Surrogate-model predictions

* hexagonal silicon carbide in P6_3mc, No. 186, diffusion of C-site S via C vacancies, 4H, q=-2: ML-HSE06 hybrid DFT migration barrier 4.15 eV